# Output of a DFT surrogate for real and hypothetical materials (not calculations)

We ran ML-r2SCAN on the (110) surface of BaRhAu (space group Imma) and found that its work function Φ is 2.67 eV.

We ran ML-r2SCAN+U on LiTi2Co3P4PbO20 (space group P-1) and found that its average electron effective mass is 17.5 mₑ.

We ran ML-PBEsol on In8PO8 (space group Fm-3m, cubic) and found that its shear modulus is 22.7 GPa.

We ran ML-HSEsol on NaCuThS3 (space group Cmcm) (remark: without LO-TO splitting) and found that its top zone-centre optical mode is 327 cm⁻¹.